Machine-learning estimates for materials that may not exist (not first-principles results)

With ML-r2SCAN+rVV10, we obtain for GdGaO3 (001)/Bi2S2Se (0001) [R-3m] (remark: this method failed a lab check) a work of separation of 0.42 J m⁻².
With ML-r²SCAN, we obtain for a neutral Sc vacancy in ScPd5Sn in P4/mmm (Sc-rich) an E_form of 4.91 eV.
Calculations on NiTa6Mg4Li2O19 in No. 154 with ML-HSE yield an estimated band gap Eg of 1.00 eV.
With ML-r²SCAN, we obtain for a largely disordered ZnBe electrode on a-HfO2 (remark: a learned potential made the glass; this method failed a lab check) a metal gate effective work function of 3.66 eV.
Calculations on the In0.1875Ga0.8125As0.1875Sb0.8125/InAsP (P fraction 0.625) heterojunction, (001) orientation, at the in-plane lattice constant of InAs with ML-HSE06 with spin–orbit coupling (remark: this method failed a lab check) yield a VBM of In0.1875Ga0.8125As0.1875Sb0.8125 relative to InAs0.375P0.625 of 0.69 eV.
With ML-r2SCAN+rVV10, we obtain for corundum-structured Al2O3 (01−12) covered by Rh (111) (remark: this method failed a lab check) a work of separation of 1.54 J m⁻².
With ML-r2SCAN with HSE06 band edges, we obtain for a Sn-on-Zn antisite in pirquitasite (silver zinc tin sulfide) in No. 82 (in the growth regime where the defect forms most readily) (remark: further charges may be stable) a defect formation energy at mid-gap of 0.88 eV.
With ML-r2SCAN+rVV10 and PBEsol+U, we obtain for Al4Ni3Rh2Se12 in P-3m1 a static dielectric constant of 13.5.